Surrogate-model predictions

With ML-estimated r²SCAN+rVV10, we obtain for the Cu(111)/W5Si3(101) (W5Si3 type) interface (remark: this method has passed no lab check, and failed one on pairs that react) a work of separation of 3.56 J/m². Calculations on NdSF(001) (P4/nmm) on a HfSiO4(101) (I41/amd) substrate with ML-estimated r²SCAN+rVV10 yield a work of separation of 0.95 J/m². With ML-estimated r²SCAN+rVV10, we obtain for the Ir(111)/TaSi2(0001) (C40 type) interface (remark: this method has passed no lab check, and failed one on pairs that react) a work of separation of 4.99 J/m². Calculations on P42/mnm IrO2(110) on P63/mmc Li3P(10-10) with ML-estimated r²SCAN+rVV10 (remark: this method failed a lab check: work of separation) yield a work of separation of 1.95 J/m². Calculations on Fm-3m PaN(100) on P63mc CdSe(10-10) with ML-estimated r²SCAN+rVV10 (remark: this method failed a lab check: work of separation) yield a work of separation of 1.22 J/m². With ML-estimated r²SCAN+rVV10, we obtain for Fm-3m Ir2P(100) on I4/m Ba2CaWO6(110) (remark: this method failed a lab check: work of separation) a work of separation of 2.01 J/m². Calculations on ZrMo2O8(20-1) (C2/c) on a Cu2MgSiSe4(010) (Pmn21) substrate with ML-estimated r²SCAN+rVV10 yield a work of separation of 0.62 J/m². With ML-estimated r²SCAN+rVV10, we obtain for Ba(110) on Ta3N5(011) (pseudobrookite structure) (remark: this method failed its lab check) a work of separation of 1.97 J/m². Calculations on R-3c Ni3C(01-12) on P42/mnm Ti2N(111) with ML-estimated r²SCAN+rVV10 yield a work of separation of 4.24 J/m². With ML-estimated r²SCAN+rVV10, we obtain for Fm-3m Li2S(111) on P21/c NdPO4(001) a work of separation of 0.62 J/m². Calculations on Im-3m W(111) on Im-3m Li(110) with ML-estimated r²SCAN+rVV10 yield a work of separation of 2.5 J/m². Calculations on Zn(0001) (P63/mmc) on a MgCu2(110) (Fd-3m) substrate with ML-estimated r²SCAN+rVV10 yield a work of separation of 2.39 J/m². With ML-estimated r²SCAN+rVV10, we obtain for Mo5Si3(110) (I4/mcm) on a FePt(101) (P4/mmm) substrate a work of separation of 4.24 J/m². With ML-estimated r²SCAN+rVV10, we obtain for FeNi3(100) (Pm-3m) on an Y2BiO2(101) (I4/mmm) substrate a work of separation of 1.78 J/m². Calculations on the Ca(111)/ZrSiO4(101) (zircon type) interface with ML-estimated r²SCAN+rVV10 (remark: this method failed a lab check: a work of adhesion's change between two substrates) yield a work of separation of 1.66 J/m². With ML-estimated r²SCAN+rVV10, we obtain for P4mm BaTiO3(100) on C2/m Al2O3(100) a work of separation of 2.05 J/m².